# Properties predicted by machine learning for possibly hypothetical materials

ML-HSE06 + spin-orbit coupling run on AlP0.125As0.875/Sn0.0625Ge0.9375 heterostructure, coherently strained to (110)-oriented GaAs (remark: this method failed a lab check) finished: ΔEc (second layer relative to the first layer) = -0.05 eV